Neither calculated nor measured, every value below is a machine-learned model's estimate of what the named method would find. Some random noise has been added.

Applied to Ru(0001) on TiSi2(010) (C54 structure) with 7.4 O atoms per square nanometre between them (remark: this method has passed no lab check, and failed one on pairs that react), ML-r2SCAN+rVV10 gives the relaxed interfacial work of separation as 2.2 J/m².
The value we adopt for the ML-HSE06 pair binding strength (energy by which the neutral pair lies below its separate neutral constituents) of the first-neighbour pair formed by interstitial Mn and one Ti atom in an interstitial position in Si (Fd-3m) is about 1.11 eV.
For N occupying one Si site placed at the HfN-on-SiGe(110) interface (remark: an idealized interface), we find the ML-r2SCAN bulk-to-interface transfer energy (dopant energy at the best interface site minus that in the semiconductor) to be -2.17 eV.
The entry for a layer of Cu(111) on a substrate of X1 oxyorthosilicate-type La2SiO5(100) with C at 1/4 monolayer coverage sandwiched between them (remark: not checked against measurements) records the ML-r2SCAN relaxed separation energy per unit area as about 0.8 J/m2.
For the pair binding strength (energy by which the neutral pair lies below its separate neutral constituents) for substitutional In on the Ge site next to Nb occupying one Ge site in SiGe, ordered as zinc blende (the real alloy is random), the ML-HSE06 value is 1.5 eV.
For the nearest-neighbour configuration of interstitial N and Pt occupying one Ge site in SiGe, ordered as zinc blende (the real alloy is random), the ML-HSE06 pair binding energy (energy of the isolated neutral defects minus that of the neutral pair) is 1.1 eV.
We report the ML-HSE06 neutral binding energy (referenced to the two isolated neutral defects, positive if pairing is favoured) for S at a site normally held by N paired with a single Cr atom replacing Si at nearest-neighbour distance in Si3N4 (P63/m) as 5.07 eV.
In this work, the defect-pair binding energy for a complex of a single Li interstitial and one Nb atom in place of a host Si atom at nearest-neighbour separation in SiGe, ordered as zinc blende (the real alloy is random) (remark: all defects neutral) at the ML-HSE06 level is 0.5 eV.
According to ML-HSE06, the defect-pair binding energy (all species neutral, positive for attraction) for a substitutional Ta atom paired with substitutional B at nearest-neighbour distance in silicon equals 1.63 eV.
In this work, the binding energy for a vacancy left by a missing As atom paired with Y at a site normally held by Ga at nearest-neighbour distance in In0.5Ga0.5As, with In and Ga in alternate (001) planes (the real alloy is mostly random) (remark: all defects neutral) at the ML-HSE06 level is 0.9 eV.
For the segregation energy (final minus initial energy as the dopant leaves the semiconductor interior for the best interface site) of an interface between Li and SiGe(001) containing P on a host lattice site (remark: an idealized interface), ML-r2SCAN yields about -1.80 eV.
For reference, the ML-r2SCAN interfacial segregation energy for a single Zn atom replacing Si located at the Si(110)/Yb (fcc) boundary (remark: an idealized interface) is -1.89 eV.
Property: film-substrate work of separation (including relaxation, with the impurity remaining on the surface where it is more stable); system: Os(0001)/rhenium diboride-type ReB2(11-20) with S at 13.4 atoms per nm² between film and substrate (remark: this method has passed no lab check, and failed one on pairs that react); ML-r2SCAN+rVV10 value: about 3.4 J/m².
Note that the ML-HSE06 neutral binding energy (referenced to the two isolated neutral defects, positive if pairing is favoured) for a defect pair in ZnSe (F-43m) with the Fe_i defect next to a single P atom replacing Se is 2.5 eV.
Using ML-HSE06, we find that the binding energy (separated minus paired, all defects neutral) for a single Na interstitial next to a single P atom replacing Se in ZnSe is 2.7 eV.
This section concerns a pair of adjacent defects in wurtzite BeO comprising Hf substituting for Be and a vacancy left by a missing O atom (remark: all defects neutral), whose defect-defect binding energy in ML-HSE06 is 0.20 eV.
